Estimated by a model fitted to DFT

estimated r2SCAN+rVV10 predicts that the bcc Cr(100)/bcc W(110) interface has an ideal work of separation of 4 J m-2.
estimated r2SCAN+rVV10 predicts that the orthorhombic IrGe(001)/tetragonal AgLaOS(001) interface (remark: this method failed a lab check: work of separation) has an ideal work of separation of 1.8 J m-2.
estimated r2SCAN+rVV10 gives the orthorhombic CaTi$_{2}$O$_{4}$(001)/cubic BeSe(110) interface (remark: this method failed a lab check: work of separation) an ideal work of separation of 0.9 J m-2.
estimated r2SCAN+rVV10 gives Pm-3n Nb3Sn(111) on P63/mmc La(0001) an ideal work of separation of 2.7 J m-2.
estimated r2SCAN+rVV10 gives the hexagonal VP(10-10)/β-ZrMo$_{2}$O$_{8}$(11-1) interface (remark: this method failed a lab check: work of separation) an ideal work of separation of 0.9 J m-2.
estimated r2SCAN+rVV10 gives Im-3m Li(111) on P6/mmm AlB2(10-11) an ideal work of separation of 2 J m-2.
estimated r2SCAN+rVV10 predicts that the cubic VN(100)/sodalite-type Ca$_{4}$Al$_{6}$O$_{13}$(100) interface (remark: this method failed a lab check: work of separation) has an ideal work of separation of 0.9 J m-2.
estimated r2SCAN+rVV10 predicts that the cubic OsSi(100)/rock-salt MgO(100) interface has an ideal work of separation of 1.2 J m-2.
estimated r2SCAN+rVV10 predicts that the tetragonal MoSi$_{2}$(101)/fluorite CaF$_{2}$(110) interface (remark: this method failed a lab check: work of separation) has an ideal work of separation of 0.5 J m-2.
estimated r2SCAN+rVV10 predicts that P63/mmc AuSn(10-10) on P63/mmc Sr(0001) has an ideal work of separation of 1.9 J m-2.
estimated r2SCAN+rVV10 gives the orthorhombic LaRh(001)/fcc Ag(111) interface an ideal work of separation of 1.9 J m-2.
estimated r2SCAN+rVV10 predicts that the orthorhombic InGaN$_{2}$(110) [wurtzite (10-10)]/tetragonal Bi$_{2}$O$_{2}$Se(112) interface has an ideal work of separation of 1.7 J m-2.
estimated r2SCAN+rVV10 predicts that the trigonal IrGe$_{4}$(10-11)/cubic CoSi(100) interface has an ideal work of separation of 2.4 J m-2.
estimated r2SCAN+rVV10 gives the hexagonal VP(10-10)/cubic HoTe(100) interface an ideal work of separation of 1.4 J m-2.
estimated r2SCAN+rVV10 gives Co(0001) on MoB(112) (α-MoB structure) (remark: this method has passed no lab check, and failed one on pairs that react) an ideal work of separation of 4.2 J m-2.
estimated r2SCAN+rVV10 gives the hexagonal NiSb(10-10)/orthorhombic IrSi(101) interface an ideal work of separation of 1.6 J m-2.
estimated r2SCAN+rVV10 gives the trigonal MgBr$_{2}$(0001)/cubic BeS(111)A interface an ideal work of separation of 0.2 J m-2.
estimated r2SCAN+rVV10 predicts that the hexagonal ScB$_{2}$(0001)/orthorhombic V$_{2}$MoO$_{8}$(010) interface (remark: this method failed a lab check: work of separation) has an ideal work of separation of 5 J m-2.
estimated r2SCAN+rVV10 gives Sc(0001) on NiSi(011) (MnP structure) (remark: this method has passed no lab check, and failed one on pairs that react) an ideal work of separation of 4 J m-2.
estimated r2SCAN+rVV10 gives the hexagonal Ta$_{4}$AlC$_{3}$(0001)/rhombohedral LaCuO$_{3}$(11-20) interface an ideal work of separation of 5.4 J m-2.
estimated r2SCAN+rVV10 predicts that the cubic CoAl(110)/mullite-type Bi$_{2}$Al$_{4}$O$_{9}$(100) interface (remark: this method failed a lab check: work of separation) has an ideal work of separation of 0.4 J m-2.
estimated r2SCAN+rVV10 gives the orthorhombic Ir$_{3}$Si$_{4}$(100)/tetragonal AgAuF$_{4}$(100) interface (remark: this method failed a lab check: work of separation) an ideal work of separation of 3.9 J m-2.
estimated r2SCAN+rVV10 gives the hexagonal BN(0001)/cubic ScPtSb(100) interface an ideal work of separation of 0.4 J m-2.
estimated r2SCAN+rVV10 predicts that I-42d AgInTe2(110) on R-3 MnTiO3(10-14) has an ideal work of separation of 0.5 J m-2.